CaMnTe2 [P-3m1] by ML-r2SCAN meta-GGA => conduction-band effective mass 0.59 m_0
two-layer InGeS slab by ML-r2SCAN+rVV10 (remark: this method failed a lab check) => work of separation 0.258 J m⁻²
film of Sr$_{0.9}$Hf$_{0.1}$O$_{1.1}$ on GaSb by ML-r2SCAN with hybrid band edges (remark: a learned potential made the glass; this method failed a lab check) => electron barrier height 1.55 eV
monoclinic K$_{2}$MoO$_{3}$Se(001) [C2/m], from the bulk band edges by ML-HSE06 hybrid DFT => ionization potential 6.22 eV
monoclinic Cu$_{2}$Mn$_{2}$O$_{5}$ [P2$_{1}$] by ML-r2SCAN meta-GGA => predicted band gap 0.20 eV
orthorhombic K$_{9}$Al$_{2}$In$_{5}$Sb$_{10}$ [Ibam] by ML-r2SCAN meta-GGA => total (electronic + ionic) dielectric constant 13.5
hexagonal AlN [P6$_{3}$mc], point defect $\mathrm{S_{N}}$ by ML-HSE06 hybrid DFT (remark: further charges may be stable) => E(1+/0) - E$_{VBM}$ 5.35 eV
Li3TlIn2O6 [C2/m] by ML-r2SCAN meta-GGA => bulk modulus B$_{0}$ 98 GPa
ScPO4 [I41/amd], (110) surface, from the bulk band edges by ML-HSE06 hybrid DFT => ionization potential 9.37 eV
trigonal Ca$_{5}$Zn$_{5}$Se$_{2}$S$_{8}$(0001) [P-3], from the bulk band edges by ML-r2SCAN+rVV10 => ionization potential 5.72 eV
LaYCu2O2S2 [P4mm] by ML-r2SCAN meta-GGA => conduction-band effective mass 0.42 m_0
IrO$_{2}$(110)/1L antimonene by ML-r2SCAN+rVV10 => work per unit area to rigidly separate the interface 2.43 J m⁻²